Estimated by a model fitted to DFT

- zinc-blende AlAs (F-43m), nearest-neighbor pair of a vacant arsenic site and niobium on the aluminum site: estimated HSE06 complex binding energy with E_F at the valence band's top -0.64 eV
- rock-salt TiN, substitutional H on the Ti sublattice diffusing with a Ti vacancy: ML-predicted r2SCAN migration enthalpy 2.31 eV
- bulk 2H-MoS2, F on the S site paired with substitutional Zn on the Mo sublattice: ML-predicted HSE06 binding energy (Fermi level at mid-gap) 1.61 eV
- InGaZnO4 (P2/m), one Lu atom in place of a host In atom next to a vacant Ga site, an ordered alloy: estimated HSE06 binding energy associated with Lu_In(0) + v_Ga(-2) → Lu_In–v_Ga(-2) 0.15 eV
- ZnTe, Te-site C with an adjacent Te vacancy in the 0 charge state, zinc-blende: surrogate r2SCAN hopping barrier for long-range diffusion 1.9 eV
- Si (elemental silicon), defect pair of vanadium in an interstitial position and a substitutional bismuth dopant: ML-estimated HSE06 binding energy (positive if they attract) (Bi_Si(+1) + vanadium_i(+1) → Bi_Si–vanadium_i(+2)) -0.15 eV
- quartz (SiO2) (P3221), 1NN complex of a single As atom replacing O with the Ga-on-Si substitution: ML-estimated HSE06 (remark: shallow levels aren't counted) 0/-1 transition level relative to the CBM (downward) 3.59 eV
- Si3N4 (P63/m), Mn migration by the interstitial mechanism, β-phase, charge +1: ML-r2SCAN kinetic barrier to long-range diffusion 0.24 eV
- Ga2O3 (C2/m), vacancy-mediated La diffusion, β-phase, on Ga's site, paired with a vacancy of Ga, charge -3: ML-HSE06 migration enthalpy 2.35 eV
- orthorhombic Si2N2O, Ti_Si substitutional defect directly beside the N vacancy: estimated HSE06 energy released by the reaction Ti_Si(0) + v_N(+3) → Ti_Si–v_N(+3) 0.53 eV
- hexagonal La2O3 (P-3m1), calcium atom occupying a lanthanum site next to a missing oxygen atom: estimated HSE06 complex binding energy, Ca_La(-1) + v_O(+2) → Ca_La–v_O(+1) 0.52 eV
- monoclinic HfO2, one O atom in an interstitial position directly beside the V_Hf defect: estimated HSE06 binding energy (positive if they attract) (v_Hf(-4) + O_i(-2) → v_Hf–O_i(-6)) -0.61 eV
- zinc-blende GaAs, complex of Al in place of one Ga atom and Y on the Ga site: ML-estimated HSE06 binding energy of the 0 complex 0.01 eV
- rutile SnO2, Mg in place of one Sn atom paired with Na substituting for Sn: estimated HSE06 binding energy in the neutral charge state 1.92 eV
- zinc-blende ZnS, nearest-neighbour configuration of a vacant S site and Se substituting for S: ML-HSE06 (remark: shallow levels aren't counted) 0/-1 transition level relative to the CBM (downward) 0.31 eV
- h-BN (P63/mmc), nearest-neighbor pair of interstitial H and a F atom occupying a N site: estimated HSE06 binding energy of the complex formed via F_N(0) + H_i(-1) → F_N–H_i(-1) 1.22 eV
- α-quartz GeO2 (P3121), Na interstitial beside substitutional C on the O sublattice: ML-predicted HSE06 pair binding energy at total charge +2 -0.02 eV
- Y2O3 (Ia-3), interstitial Cl diffusion, bixbyite, charge +1: ML-estimated r2SCAN migration barrier 1.66 eV
- C (Fd-3m), Li atom at an interstitial site beside Al replacing a C atom: ML-estimated HSE06 (remark: shallow levels aren't counted) position of the +1/0 level above the VBM 0.29 eV
- rhombohedral LaAlO3, W-on-La substitution with an extra Cr atom between lattice sites as its nearest neighbour: surrogate HSE06 energy lowering upon pairing, W_La(+3) + Cr_i(+2) → W_La–Cr_i(+5) -0.06 eV
- bixbyite Sc2O3, one S atom in place of a host O atom as a nearest neighbour of the O interstitial: ML-HSE06 (remark: shallow levels aren't counted) 0/-2 level, VBM-referenced 3.22 eV
- wurtzite GaN (P63mc), single Sb atom replacing Ga and the C-on-Ga substitution side by side: surrogate HSE06 (remark: shallow levels aren't counted) +3/+2 level relative to the VBM 2.2 eV
- germanium, interstitial Co next to interstitial F: ML-estimated HSE06 association energy for Co_i(+1) + F_i(-1) → Co_i–F_i(0) 0.52 eV
- SiGe (F-43m), vanadium migration by the interstitial mechanism, ordered zinc-blende, charge 0: ML-estimated HSE06 migration barrier 1.41 eV
- θ-Al2O3, V_Al vacancy paired with the Al vacancy: ML-predicted HSE06 binding energy of the -2 complex 0.5 eV
- HfZrO4 (Pc), one Mn atom in place of a host Hf atom with the Sr_Hf substitutional defect as its nearest neighbour, an ordered alloy: ML-HSE06 binding energy (positive if they attract) (Mn_Hf(+1) + Sr_Hf(+1) → Mn_Hf–Sr_Hf(+2)) 0.46 eV
- 4H-SiC (P63mc), complex of Ti at a site normally held by Si and the Te-on-Si substitution at nearest-neighbour separation: estimated HSE06 binding energy, neutral complex from neutral partners 0.39 eV
- anatase (TiO2), single C atom replacing Ti adjacent to a vacancy on the O sublattice: surrogate HSE06 binding energy (positive if they attract) (C_Ti(0) + v_O(+2) → C_Ti–v_O(+2)) 0.8 eV
- zinc-blende GaP (F-43m), one Li atom in an interstitial position as a nearest neighbour of the Nb_Ga substitutional defect: ML-estimated HSE06 pair binding energy for a Fermi level at the conduction band's bottom 0.63 eV
- bulk 2H-WSe2, complex of a Br_Se substitution and substitutional Zr on the W sublattice: ML-HSE06 (remark: shallow levels aren't counted) ε(0/-1) − E_V 0.16 eV
- wurtzite BeO, nearest-neighbor pair of an oxygen atom occupying a beryllium site and hafnium substituting for beryllium: ML-HSE06 (remark: shallow levels aren't counted) -2/-3 thermodynamic level (from VBM) 8.45 eV
- rock-salt MgO, N occupying one O site in the first coordination shell of the Cu_i defect: estimated HSE06 (remark: shallow levels aren't counted) ε(+1/0) above the valence band maximum 3.18 eV